Rough figures, taken from calculations and perturbed at random.

Question: For the $\mathrm{Nb_{W}}$-$\mathrm{Va_{W}}$ complex in 2H-WSe$_{2}$, what is the binding energy (neutral defects, positive if bound) in approximate HSE06? Answer: 0.86 eV.
For reference, the approximate HSE06 binding energy (neutral defects, positive if bound) for the $\mathrm{N_{O}}$-$\mathrm{Va_{O}}$ complex in alpha-quartz GeO$_{2}$ (remark: N_O–v_O(0) has rearranged away from the named sites) is 0.86 eV.
The approximate HSE06 result for the binding energy (neutral defects, positive if bound) of the $\mathrm{B_{Mg}}$-$\mathrm{Li_{Mg}}$ complex in rock salt MgO is about 5.84 eV.
For Fe on Ga's site next to interstitial Be in wurtzite GaN (P63mc), we find the approximate HSE06 binding energy (neutral defects, positive if bound) to be 2.3 eV.
For the binding energy (neutral defects, positive if bound) of the $\mathrm{Va_{Se}}$-$\mathrm{Va_{Zn}}$ complex in cubic ZnSe, approximate HSE06 yields 3.84 eV.
The entry for Li on Zn's site next to Sn on Ga's site in InGaZnO4 (P2/m, an ordered alloy) records the approximate HSE06 binding energy (neutral defects, positive if bound) as about 2.30 eV.
We consider the $\mathrm{S_{Si}}$-$\mathrm{Sb_{Si}}$ complex in diamond cubic Si (Fd-3m, No. 227), for which the approximate HSE06 binding energy (neutral defects, positive if bound) is about 0.94 eV.
